Machine-learning estimates for materials that may not exist:

Calculations on an In<sub>N</sub> center in MgInSiN<sub>3</sub> (Pna2<sub>1</sub>) with ML-HSE06 (remark: further charges may be stable) yield a (0/-1) thermodynamic transition level above the valence band edge of 3.09 eV.
With ML-r2SCAN+rVV10, we obtain for amorphous Sb24Te48S28 (remark: a learned potential made the glass) a density (d) of 5.12 g/cm^3.
With ML-HSE06 + spin-orbit coupling, we obtain for the Al<sub>0.0625</sub>Ga<sub>0.9375</sub>As<sub>0.375</sub>P<sub>0.625</sub>/Hg<sub>0.3125</sub>Cd<sub>0.6875</sub>S<sub>0.875</sub>Se<sub>0.125</sub> interface grown on GaAs(110) (remark: this method failed a lab check) a valence-band offset (Al<sub>0.0625</sub>Ga<sub>0.9375</sub>As<sub>0.375</sub>P<sub>0.625</sub> minus Hg<sub>0.3125</sub>Cd<sub>0.6875</sub>S<sub>0.875</sub>Se<sub>0.125</sub>) of 0.63 eV.
Calculations on Sb on Ge's site in ZnBeGe2N4 (Pc) with an ML model of the study of a defect (r2SCAN, against HSE06's band edges, with one trapped carrier's self-interaction removed) (remark: further charges may be stable) yield a ΔH<sub>f</sub> of the defect at E<sub>F</sub> = E<sub>VBM</sub> + E<sub>g</sub>/2 in its most favorable growth limit of 2.37 eV.
Calculations on SrCa(OH)2Br2 (P3m1) with ML-HSE06 yield a predicted band gap of 5.74 eV.
With ML-PBEsol, we obtain for Hf<sub>2</sub>Mo<sub>2</sub>Re (I4/mmm) an incompressibility of 207 GPa.
Calculations on a V<sub>As</sub> center in GaTl<sub>2</sub>As<sub>3</sub> (Cc) with ML-HSE06 (remark: further charges may be stable) yield a (+1/0) thermodynamic transition level above the valence band edge of 0.07 eV.
With ML-r²SCAN, we obtain for the AlGaAs<sub>2</sub>(110)/NbAu<sub>2</sub> interface an interfacial energy γ of 1.12 J/m2.